Surrogate-model predictions

SrGeTeO$_{6}$ (11$\bar{2}$2) [P312] on a GaSb (111)B [F$\bar{4}$3m] substrate by surrogate r²SCAN+rVV10 -> ideal work of separation 1.29 J m-2
Fm-3m TaC(100) on Pm-3m Ti3AlN(100) by surrogate r²SCAN+rVV10 -> ideal work of separation 2.59 J m-2
P21/c Pd7Se2(10-1) on I4/mcm Ba3SiO5(001) by surrogate r²SCAN+rVV10 (remark: this method failed a lab check: work of separation) -> ideal work of separation 1.04 J m-2
Co$_{2}$FeGa (100) [Fm$\bar{3}$m] on a Sr$_{3}$P$_{4}$ (100) [Fdd2] substrate by surrogate r²SCAN+rVV10 (remark: this method failed a lab check: work of separation) -> ideal work of separation 2.95 J m-2
Au (110) [Fm$\bar{3}$m] on a PrHg (100) [Pm$\bar{3}$m] substrate by surrogate r²SCAN+rVV10 -> ideal work of separation 3.24 J m-2
In(101) on TiSi2(010) (C49 structure) by surrogate r²SCAN+rVV10 (remark: this method has passed no lab check, and failed one on pairs that react) -> ideal work of separation 1.63 J m-2
Zr$_{5}$Si$_{3}$ (10$\bar{1}$0) [P6$_{3}$/mcm] on a Bi$_{2}$TeO$_{6}$ (010) [Cmce] substrate by surrogate r²SCAN+rVV10 (remark: this method failed a lab check: work of separation) -> ideal work of separation 5.47 J m-2
NbRh$_{3}$ (110) [Pm$\bar{3}$m] on an AlGaN$_{2}$ (100) [Pmc2$_{1}$] [wurtzite (11-20)] substrate by surrogate r²SCAN+rVV10 (remark: this method failed a lab check: work of separation) -> ideal work of separation 2.81 J m-2
TmIn$_{3}$ (111) [Pm$\bar{3}$m] on a Ca$_{2}$Pt$_{3}$O$_{8}$ (0001) [R$\bar{3}$m] substrate by surrogate r²SCAN+rVV10 (remark: this method failed a lab check: work of separation) -> ideal work of separation 2.28 J m-2
RuO$_{2}$ (110) [P4$_{2}$/mnm] on a NiSb (10$\bar{1}$0) [P6$_{3}$/mmc] substrate by surrogate r²SCAN+rVV10 -> ideal work of separation 1.22 J m-2
R-3m Ti8C5(01-12) on Fm-3m Au(100) by surrogate r²SCAN+rVV10 -> ideal work of separation 2.83 J m-2
MgAg (111) [Pm$\bar{3}$m] on a Ti (0001) [P6$_{3}$/mmc] substrate by surrogate r²SCAN+rVV10 -> ideal work of separation 2.9 J m-2
TiSi$_{2}$ (111) [Fddd] on a Ni (100) [Fm$\bar{3}$m] substrate by surrogate r²SCAN+rVV10 -> ideal work of separation 4.49 J m-2
PdCoO$_{2}$ (01$\bar{1}$2) [R$\bar{3}$m] on a Mg$_{2}$SiO$_{4}$ (100) [Pnma] substrate by surrogate r²SCAN+rVV10 (remark: this method failed a lab check: work of separation) -> ideal work of separation 1.24 J m-2
Nb(110) on SrMoO4(001) (scheelite structure) by surrogate r²SCAN+rVV10 (remark: this method failed a lab check: a work of adhesion's change between two substrates) -> ideal work of separation 1.88 J m-2
HfPdSn (100) [F$\bar{4}$3m] on a PdS (001) [P4$_{2}$/m] substrate by surrogate r²SCAN+rVV10 -> ideal work of separation 2.87 J m-2
Ni (100) [Fm$\bar{3}$m] on a TaN (11$\bar{2}$0) [P$\bar{6}$m2] substrate by surrogate r²SCAN+rVV10 -> ideal work of separation 4.06 J m-2
Pd$_{2}$Ge (10$\bar{1}$0) [P$\bar{6}$2m] on a HoRh (110) [Pm$\bar{3}$m] substrate by surrogate r²SCAN+rVV10 -> ideal work of separation 3.09 J m-2
HfSi$_{2}$ (010) [Cmcm] on a MoP$_{2}$ (010) [Cmc2$_{1}$] substrate by surrogate r²SCAN+rVV10 -> ideal work of separation 2.72 J m-2
Al3Sc(111) on O-ended PtCoO2(0001) (delafossite structure) by surrogate r²SCAN+rVV10 (remark: this method has passed no lab check, and failed one on pairs that react) -> ideal work of separation 4.34 J m-2
Zr (0001) coating on La$_{2}$SiO$_{5}$ ($\bar{1}$01) by surrogate r²SCAN+rVV10 (remark: this method failed a lab check: a work of adhesion's change between two substrates) -> ideal work of separation 1.65 J m-2
Au (111) [Fm$\bar{3}$m] on a Ca$_{2}$Sn (001) [Pnma] substrate by surrogate r²SCAN+rVV10 (remark: this method failed a lab check: work of separation) -> ideal work of separation 1.88 J m-2
Ir (001) coating on NbN (110) by surrogate r²SCAN+rVV10 (remark: this method has passed no lab check, and failed one on pairs that react) -> ideal work of separation 4.48 J m-2
ZrTe (10$\bar{1}$1) [P$\bar{6}$m2] on a Ga (111) [Cmce] substrate by surrogate r²SCAN+rVV10 -> ideal work of separation 2.02 J m-2
In (101) coating on RuO$_{2}$ (101) by surrogate r²SCAN+rVV10 (remark: this method has passed no lab check, and failed one on pairs that react) -> ideal work of separation 1.58 J m-2
Cu$_{2}$CdGeSe$_{4}$ (001) [I$\bar{4}$2m] on a FeP$_{2}$ (101) [Pnnm] substrate by surrogate r²SCAN+rVV10 -> ideal work of separation 1.05 J m-2
MoO$_{2}$ (010) [P2$_{1}$/c] on a NbTe$_{2}$ (20$\bar{1}$) [C2/m] substrate by surrogate r²SCAN+rVV10 -> ideal work of separation 0.33 J m-2
RuO$_{2}$ (100) [P4$_{2}$/mnm] on a ZrSe$_{3}$ (001) [P2$_{1}$/m] substrate by surrogate r²SCAN+rVV10 (remark: this method failed a lab check: work of separation) -> ideal work of separation 0.32 J m-2
Ta$_{2}$Te$_{3}$ (20$\bar{1}$) [C2/m] on a TaB (010) [Cmcm] substrate by surrogate r²SCAN+rVV10 -> ideal work of separation 1.98 J m-2
LiPd (10$\bar{1}$0) [P$\bar{6}$m2] on a V (111) [Im$\bar{3}$m] substrate by surrogate r²SCAN+rVV10 -> ideal work of separation 3.86 J m-2
Au (100) [Fm$\bar{3}$m] on a NbN (10$\bar{1}$1) [P$\bar{6}$m2] substrate by surrogate r²SCAN+rVV10 -> ideal work of separation 3.32 J m-2
Mo$_{5}$Si$_{3}$ (110) [I4/mcm] on a PdCoO$_{2}$ (01$\bar{1}$5) [R$\bar{3}$m] substrate by surrogate r²SCAN+rVV10 -> ideal work of separation 3.48 J m-2